Formula  Functional  Remark  Mass density (ρ) [g/cm³]
a-(SiO<sub>2</sub>)<sub>0.594</sub>(BaO)<sub>0.365</sub>(Y<sub>2</sub>O<sub>3</sub>)<sub>0.042</sub>  ML-r2SCAN+rVV10  a learned potential made the glass  3.9
amorphous Zr32Se46Al22  ML-r2SCAN+rVV10  a learned potential made the glass  5.0
amorphous C61B33Hf6  ML-DFT-r2SCAN  a learned potential made the glass  5.6
amorphous La75Ta15W10  ML-DFT-r2SCAN  a learned potential made the glass  7.8
a-Ge<sub>42</sub>Te<sub>29</sub>Se<sub>13</sub>S<sub>16</sub> (at.%)  ML-r2SCAN+rVV10  a learned potential made the glass  4.7
a-(Al<sub>2</sub>O<sub>3</sub>)<sub>0.212</sub>(ZnO)<sub>0.424</sub>(ZrO<sub>2</sub>)<sub>0.194</sub>(SnO<sub>2</sub>)<sub>0.17</sub>  ML-r2SCAN+rVV10  a learned potential made the glass  4.9
amorphous Si44Cu47Co9  ML-DFT-r2SCAN  a learned potential made the glass  6.1
amorphous Co82B11Ni7  ML-DFT-r2SCAN  a learned potential made the glass  8.6
a-As<sub>28</sub>Te<sub>55</sub>Se<sub>17</sub> (at.%)  ML-r2SCAN+rVV10  a learned potential made the glass  5.3
a-(TiO<sub>2</sub>)<sub>0.604</sub>(La<sub>2</sub>O<sub>3</sub>)<sub>0.183</sub>(SiO<sub>2</sub>)<sub>0.213</sub>  ML-r2SCAN+rVV10  a learned potential made the glass  4.5
amorphous Ge50Sn9Se41  ML-r2SCAN+rVV10  a learned potential made the glass  5.1
a-(SiO<sub>2</sub>)<sub>0.897</sub>(ZrO<sub>2</sub>)<sub>0.072</sub>(Al<sub>2</sub>O<sub>3</sub>)<sub>0.031</sub>  ML-r2SCAN+rVV10  a learned potential made the glass  2.4
a-(ZrO<sub>2</sub>)<sub>0.582</sub>(Bi<sub>2</sub>O<sub>3</sub>)<sub>0.212</sub>(GeO<sub>2</sub>)<sub>0.206</sub>  ML-r2SCAN+rVV10  a learned potential made the glass  6.4
a-(SiO<sub>2</sub>)<sub>0.777</sub>(Na<sub>2</sub>O)<sub>0.143</sub>(ZrO<sub>2</sub>)<sub>0.08</sub>  ML-r2SCAN+rVV10  a learned potential made the glass  2.5
a-Ga<sub>37</sub>Te<sub>45</sub>Se<sub>18</sub> (at.%)  ML-r2SCAN+rVV10  a learned potential made the glass  5.2
a-(GeO<sub>2</sub>)<sub>0.5</sub>(Nb<sub>2</sub>O<sub>5</sub>)<sub>0.25</sub>(TiO<sub>2</sub>)<sub>0.25</sub>  ML-r2SCAN+rVV10  a learned potential made the glass  3.9
amorphous Fe39Co51Ca10  ML-DFT-r2SCAN  a learned potential made the glass  7.0
amorphous Ba73Al27 oxide  ML-r2SCAN+rVV10  a learned potential made the glass  5.1
a-(Bi<sub>2</sub>O<sub>3</sub>)<sub>0.923</sub>(GeO<sub>2</sub>)<sub>0.077</sub>  ML-r2SCAN+rVV10  a learned potential made the glass  8.2
a-(SnO<sub>2</sub>)<sub>0.36</sub>(ZnO)<sub>0.25</sub>(ZrO<sub>2</sub>)<sub>0.2</sub>(SrO)<sub>0.19</sub>  ML-r2SCAN+rVV10  a learned potential made the glass  5.7
amorphous Fe<sub>58</sub>Sn<sub>15</sub>W<sub>7</sub>B<sub>20</sub> alloy (at.%)  ML-DFT-r2SCAN  a learned potential made the glass  8.5
amorphous Fe70B25Hf5  ML-DFT-r2SCAN  a learned potential made the glass  7.9
amorphous Ge31P11Se25Te33  ML-r2SCAN+rVV10  a learned potential made the glass  4.8
amorphous Ti86Bi14 oxide  ML-r2SCAN+rVV10  a learned potential made the glass  4.8